Machine-learning estimates, not calculations

When rhombohedral Pt2Te3(0001) covered by monoclinic TaAs2(20-1) is calculated with estimated r²SCAN+rVV10, the work of separation is 0.62 J m-2. We ran estimated r²SCAN+rVV10 on the CoAl(110)/Ti-terminated orthorhombic perovskite-type CaTiO3(010) interface (remark: this method failed a lab check: a work of adhesion's change between two substrates) and found that its work of separation is 1.56 J m-2.